{"compound": "Zr3O3N2", "space_group": "P-1", "system": "neutral zirconium vacancy, Zr-rich chemical potentials", "method": "ML-r2SCAN+U", "formation energy E_f [eV]": 11.15}